1. ordered ZnSn0.5Si0.5P2 in I-4, no. 82, Al-for-Sn substitution: ML-r2SCAN with HSE06 band edges (remark: further charges may be stable) transition level above valence band (0/-1) 0.02 eV
2. Sn(NH3)2F4 in P2_1/c, no. 14, O-for-F substitution: ML-hybrid DFT (HSE06) (remark: further charges may be stable) transition level above valence band (0/-1) 3.43 eV
3. Li4Sr2MgHf2N6 in C2/m, no. 12, N-site vacancy: ML-r2SCAN with HSE06 band edges (remark: further charges may be stable) transition level above valence band (0/-1) 2.89 eV
4. Sr2Ac2O2Se3 in C2, no. 5, Sr-on-Ac antisite: ML-hybrid DFT (HSE06) (remark: further charges may be stable) transition level above valence band (0/-1) 0.37 eV
5. ordered Zn0.5Cd0.5S in Pmn2_1, no. 31, Li-for-Zn substitution: ML-DD-RSH-CAM (remark: further charges may be stable) transition level above valence band (0/-1) 0.40 eV
6. TaSe2Cl2 in P-1, Ta vacancy: ML-hybrid DFT (HSE06) (remark: further charges may be stable) transition level above valence band (0/-1) 0.71 eV
7. MgZrO3 in C2/c, Zr vacancy: ML-r2SCAN with HSE06 band edges (remark: further charges may be stable) transition level above valence band (0/-1) 1.75 eV
8. Bi3(TeO6)(BO3) in P6_3, no. 173, Sn-for-Bi substitution: ML-r2SCAN with HSE06 band edges (remark: further charges may be stable) transition level above valence band (0/-1) 2.16 eV
9. Cd4Al6MoO16 in I-43m, no. 217, Li-for-Cd substitution: ML-hybrid DFT (HSE06) (remark: further charges may be stable) transition level above valence band (0/-1) 1.08 eV
10. Mg2GaPN4 in Pmn2_1, no. 31, Ga-on-N antisite: ML-hybrid DFT (HSE06) (remark: further charges may be stable) transition level above valence band (0/-1) 3.02 eV
11. Sn2BPdF9 in P-3, F vacancy: ML-r2SCAN with HSE06 band edges (remark: further charges may be stable) transition level above valence band (0/-1) 2.56 eV
12. Sr2Bi2O7 in Imma, no. 74, Sc-for-Sr substitution: ML-DD-RSH-CAM (remark: further charges may be stable) transition level above valence band (0/-1) 2.93 eV